{"formula": "Li6 N8 Sr1 Ti2 Zr2", "sg": "R-3m", "xc": "ML-r2SCAN", "bulk elastic modulus [GPa]": 148}
{"formula": "Ag1 La2", "sg": "C2/m", "xc": "ML-r2SCAN", "bulk elastic modulus [GPa]": 35.7}
{"formula": "SrCr2O6", "sg": "Cm", "xc": "ML-r2SCAN", "bulk elastic modulus [GPa]": 48.2}
{"formula": "ordered Ba0.5Ca0.5AgAu2", "sg": "Pmmn", "xc": "ML-r2SCAN", "bulk elastic modulus [GPa]": 60}
{"formula": "Ga3 Ge2 La3 Pd1", "sg": "P-62m", "xc": "ML-r2SCAN", "bulk elastic modulus [GPa]": 73}
{"formula": "Al1 Au2 Ga1 Mn1", "sg": "P3m1", "xc": "ML-r2SCAN", "bulk elastic modulus [GPa]": 111}
{"formula": "Ga2 Ni1", "sg": "Fm-3m", "xc": "ML-r2SCAN", "bulk elastic modulus [GPa]": 121}
{"formula": "K2 O12 Re3 Ti1", "sg": "R-3m", "xc": "ML-r2SCAN", "bulk elastic modulus [GPa]": 128}